A fitted model's guesses for materials that may not exist (not first-principles results).

With ML-r2SCAN+rVV10, we obtain for amorphous Hf65Co35 oxide (remark: a learned potential made the glass) a ρ of 8.6 g/cm3.

Calculations on a-Zr$_{16.3}$Hf$_{10.7}$Ti$_{6.3}$O$_{66.7}$ with ML-r2SCAN+rVV10 (remark: a learned potential made the glass) yield a ρ of 6.5 g/cm3.

With ML-r2SCAN+rVV10, we obtain for a-Sn$_{22.6}$Ta$_{9.2}$O$_{68.2}$ (remark: a learned potential made the glass) a ρ of 7.0 g/cm3.

With ML-r2SCAN+rVV10, we obtain for a-Ge$_{15.6}$Zn$_{15.2}$Ga$_{9.2}$O$_{60.1}$ (remark: a learned potential made the glass) a ρ of 4.9 g/cm3.

Calculations on a-Ta$_{27.3}$Y$_{1.7}$O$_{70.9}$ with ML-r2SCAN+rVV10 (remark: a learned potential made the glass) yield a ρ of 7.4 g/cm3.

With ML-r2SCAN+rVV10, we obtain for a-GeSiTe (atomic ratio Ge:Si:Te = 3:2:95) (remark: a learned potential made the glass) a ρ of 5.6 g/cm3.

Calculations on a-Si$_{24.5}$B$_{17.7}$O$_{22.6}$N$_{35.3}$ with ML-r2SCAN+rVV10 (remark: a learned potential made the glass) yield a ρ of 2.5 g/cm3.

Calculations on a-Al$_{29.4}$Zr$_{5.7}$Hf$_{3.1}$O$_{61.8}$ with ML-r2SCAN+rVV10 (remark: a learned potential made the glass) yield a ρ of 4.3 g/cm3.

Calculations on amorphous Fe42Hf36Ti13Nb9 oxide with ML-r2SCAN+rVV10 (remark: a learned potential made the glass) yield a ρ of 6.8 g/cm3.

With ML-r²SCAN, we obtain for CoTiP amorphous alloy (atomic ratio Co:Ti:P = 58:20:22) (remark: a learned potential made the glass) a ρ of 7.1 g/cm3.

Calculations on FeNbTi amorphous alloy (atomic ratio Fe:Nb:Ti = 70:22:8) with ML-r²SCAN (remark: a learned potential made the glass) yield a ρ of 7.7 g/cm3.

With ML-r2SCAN+rVV10, we obtain for a-Ta$_{25.6}$Si$_{3.5}$O$_{70.9}$ (remark: a learned potential made the glass) a ρ of 6.8 g/cm3.

With ML-r2SCAN+rVV10, we obtain for amorphous Si69Na31 oxide (remark: a learned potential made the glass) a ρ of 2.3 g/cm3.

With ML-r2SCAN+rVV10, we obtain for a-Al$_{20.5}$Zr$_{10.2}$Hf$_{8.7}$O$_{44.9}$N$_{15.8}$ (remark: a learned potential made the glass) a ρ of 5.6 g/cm3.

Calculations on NiTi amorphous alloy with ML-r²SCAN (remark: a learned potential made the glass) yield a ρ of 6.6 g/cm3.

With ML-r2SCAN+rVV10, we obtain for amorphous Si52Zr48 oxynitride with 25% N (remark: a learned potential made the glass) a ρ of 4.0 g/cm3.

Calculations on a-Ga$_{36.7}$Zr$_{2.8}$O$_{60.6}$ with ML-r2SCAN+rVV10 (remark: a learned potential made the glass) yield a ρ of 5.3 g/cm3.

With ML-r2SCAN+rVV10, we obtain for amorphous In39Si39Zn22 oxide (remark: a learned potential made the glass) a ρ of 4.8 g/cm3.

Calculations on a-Hf$_{20.6}$Ta$_{7.9}$Al$_{4.3}$O$_{67.3}$ with ML-r2SCAN+rVV10 (remark: a learned potential made the glass) yield a ρ of 8.5 g/cm3.

With ML-r2SCAN+rVV10, we obtain for amorphous Ge9Te67Se24 (remark: a learned potential made the glass) a ρ of 5.3 g/cm3.

With ML-r2SCAN+rVV10, we obtain for amorphous Zn83Zr11Hf6 oxide (remark: a learned potential made the glass) a ρ of 5.9 g/cm3.

With ML-r2SCAN+rVV10, we obtain for a-Y$_{17.8}$W$_{9.4}$Ta$_{5.2}$O$_{67.7}$ (remark: a learned potential made the glass) a ρ of 6.3 g/cm3.

With ML-r2SCAN+rVV10, we obtain for a-GeSiAs (atomic ratio Ge:Si:As = 81:16:3) (remark: a learned potential made the glass) a ρ of 5.1 g/cm3.

Calculations on amorphous Hf21Sn21Se58 with ML-r2SCAN+rVV10 (remark: a learned potential made the glass) yield a ρ of 6.9 g/cm3.